Surrogate-model predictions

## Hf0.5Zr0.5O2 in hafnia's polar orthorhombic form, with Hf and Zr in alternate (001) planes, Mg on the Hf site paired with an extra, interstitial Fe atom
ML-HSE06 results
binding energy (attraction positive) for Mg_Hf(-2) + Fe_i(+3) → Mg_Hf–Fe_i(+1): 2.07 eV

## 4H-SiC, mobile interstitial Mg with charge +2
ML-r2SCAN results
rate-limiting migration barrier: 2.49 eV